Sr(111)/SnO2(101) interface by ML-r2SCAN+rVV10 (remark: this method failed a lab check) -> work of separation 3.1 J/m²
Os(0001)/Nb2O5(100) interface by ML-r2SCAN+rVV10 (remark: this method failed a lab check) -> work of separation 1.5 J/m²